Surrogate-model predictions

{"formula": "alpha-Al2O3", "sg": "R-3c", "case": "carbon on the oxygen site beside boron replacing an aluminum atom", "xc": "estimated HSE06", "remark": "shallow levels aren't counted", "transition level above valence band (0/-1) [eV]": 3.94}
{"formula": "monoclinic HfO2", "case": "As_Hf-As_Hf complex", "xc": "ML-estimated HSE06", "binding energy (Fermi level at the host's own trapped hole's level) [eV]": 0.28}
{"formula": "wurtzite AlN", "case": "As on N's site next to Mg on Al's site", "xc": "ML-estimated HSE06", "remark": "shallow levels aren't counted", "transition level below conduction band (+3/+2) [eV]": 4.94}
{"formula": "wurtzite ZnO", "case": "Sb on Zn's site next to interstitial Li", "xc": "ML-HSE06", "remark": "shallow levels aren't counted", "thermodynamic charge transition level (+3/+2) from the valence band [eV]": 1.15}
{"formula": "α-quartz SiO2", "sg": "P3221", "case": "C substituting for O paired with Te in place of one O atom", "xc": "ML-estimated HSE06", "complex binding energy with E_F at the conduction band's bottom [eV]": 1.27}
{"formula": "4H-SiC", "case": "nearest-neighbor pair of interstitial K and a S atom occupying a C site", "xc": "ML-HSE06", "equilibrium binding energy at mid-gap [eV]": -0.93}
{"formula": "GeO2", "sg": "P3121", "case": "interstitial Cr diffusion, α-quartz, charge 0", "xc": "ML-estimated r2SCAN", "migration barrier [eV]": 0.99}
{"formula": "fluorite CaF2", "case": "Ca on F's site next to Te on F's site", "xc": "estimated HSE06", "remark": "shallow levels aren't counted", "+7/+6 level below the conduction band minimum [eV]": 7.94}